Neural-network predictions for known or invented materials (not first-principles results):

| Formula | Symmetry | Functional | Remark | Result |
|---|---|---|---|---|
| yttrium dialuminide | P6/mmm, hexagonal | ML-r2SCAN meta-GGA | - | vib. free energy (298 K) -4 meV/atom |
| P6/mmm LaCu₂(0001) on R-3c Cr₂O₃(0001) | - | ML-r2SCAN+rVV10 with HSE06 band edges | this method failed a lab check | Schottky barrier height for holes 3.3 eV |
| La₂Cu₃Ga | R-3m, rhombohedral | ML-r2SCAN meta-GGA | - | mean imaginary part of the interband dielectric function from 800 to 2500 nm 47 |
| MgPt2Te6 | P-31m | ML-r2SCAN meta-GGA | - | lowest plasma frequency ωp 2.6 eV |